* Ti2RhIrAs2 in Pm, Cr atom occupying an As lattice site: ML-r2SCAN with HSE06 band edges (remark: further charges may be stable) transition level above valence band (0/-1) 0.62 eV
* Al5As4P in P21, P vacancy: ML-HSE06 (remark: further charges may be stable) transition level above valence band (0/-1) 1.51 eV
* SrZnSbF in P4/nmm, Fe atom occupying a Zn lattice site: ML-r2SCAN with HSE06 band edges (remark: further charges may be stable) transition level above valence band (0/-1) 0.68 eV
* ZrO2 in P63/mmc, Zr vacancy: ML-r2SCAN (remark: further charges may be stable) transition level above valence band (0/-1) 1.32 eV